Calculated results with some random noise added

Compound & Space group & Case & Functional & Result \\
\hline
4H-SiC & - & single Cl atom replacing C directly beside the P_Si substitutional defect & approximate HSE06 & binding energy of the pair in charge state 0 1.49 eV \\
α-Al2O3 & R-3c & complex of Ge in place of one Al atom and an O interstitial & approximate HSE06 & location of ε(+1/-1) above the valence band edge 3.51 eV \\